Estimated by a model fitted to DFT

[ML-estimated r2SCAN+rVV10] film of Ir(001) on TiO2-terminated SrTiO₃(001) (remark: this method failed a lab check: a work of adhesion's change between two substrates): work of separation = 1.92 J m⁻²
[ML-estimated r2SCAN+rVV10] P4mm BaTiO3(110) on Pnnm PtO2(010): work of separation = 1.69 J m⁻²
[ML-estimated r2SCAN+rVV10] film of Na(110) (Im3̄m) on W₂C(010) (Pbcn): work of separation = 1.88 J m⁻²
[ML-estimated r2SCAN+rVV10] R-3m MgB9N(10-11) on Pnma TaVO5(101): work of separation = 1.54 J m⁻²
[ML-estimated r2SCAN+rVV10] film of Ti₅Al₂C₃(0001) (R3̄m) on LaH₂(111) (Fm3̄m): work of separation = 2.05 J m⁻²
[ML-estimated r2SCAN+rVV10] Cmcm InPO4(112) on I-42m NiSi3P4(100): work of separation = 0.73 J m⁻²
[ML-estimated r2SCAN+rVV10] film of CoSn₂(100) (I4/mcm) on SrH₂(011) (Pnma) (remark: this method failed a lab check: work of separation): work of separation = 0.84 J m⁻²
[ML-estimated r2SCAN+rVV10] film of Hf₃Al₃C₅(0001) (P6₃/mmc) on SnWO₄(010) (Pnna) (remark: this method failed a lab check: work of separation): work of separation = 1.4 J m⁻²
[ML-estimated r2SCAN+rVV10] film of CoAl(110) (Pm3̄m) on InS(010) (Pnnm) (remark: this method failed a lab check: work of separation): work of separation = 2.08 J m⁻²
[ML-estimated r2SCAN+rVV10] film of Pt(111) (Fm3̄m) on MoO₃(100) (Pnma) (remark: this method failed a lab check: work of separation): work of separation = 0.71 J m⁻²
[ML-estimated r2SCAN+rVV10] film of Sr₂Ge(001) (Pnma) on NaTmS₂(101̄4) (R3̄m): work of separation = 0.86 J m⁻²
[ML-estimated r2SCAN+rVV10] film of HfIr₃(100) (Pm3̄m) on Al₄C₃(0001) (R3̄m) (remark: this method failed a lab check: work of separation): work of separation = 3.34 J m⁻²
[ML-estimated r2SCAN+rVV10] film of RhSi(110) (P2₁3) on Ru₅Si₃(110) (Pbam): work of separation = 3.66 J m⁻²
[ML-estimated r2SCAN+rVV10] P3121 IrGe4(0001) on Fm-3m TaN(100): work of separation = 2.17 J m⁻²
[ML-estimated r2SCAN+rVV10] P213 RhSi(110) on Fm-3m YPo(100): work of separation = 2.07 J m⁻²
[ML-estimated r2SCAN+rVV10] Fm-3m ThN(100) on Im-3m Nb(100): work of separation = 2.86 J m⁻²
[ML-estimated r2SCAN+rVV10] F-43m SiC(111)B on P-3m1 SnS2(0001): work of separation = 0.64 J m⁻²
[ML-estimated r2SCAN+rVV10] I41/amd ThSiO4(100) on P63/mmc MoTe2(0001): work of separation = 0.4 J m⁻²
[ML-estimated r2SCAN+rVV10] film of Ti(0001) (P6₃/mmc) on LaMg(100) (Pm3̄m): work of separation = 2.49 J m⁻²
[ML-estimated r2SCAN+rVV10] film of SrHCl(001) (P4/nmm) on ZrO₂(001) (P4₂/nmc): work of separation = 0.26 J m⁻²
[ML-estimated r2SCAN+rVV10] film of YIr₂(110) (Fd3̄m) on DyH₂(110) (Fm3̄m): work of separation = 3.05 J m⁻²
[ML-estimated r2SCAN+rVV10] film of Ti₅Si₃(0001) (P6₃/mcm) on NbIr₃(100) (Pm3̄m): work of separation = 5.12 J m⁻²
[ML-estimated r2SCAN+rVV10] film of In(001) (I4/mmm) on KBr(100) (Fm3̄m) (remark: this method failed a lab check: work of separation): work of separation = 0.25 J m⁻²
[ML-estimated r2SCAN+rVV10] film of NiSb₂(010) (Pnnm) on MgPSe₃(0001) (R3̄) (remark: this method failed a lab check: work of separation): work of separation = 0.26 J m⁻²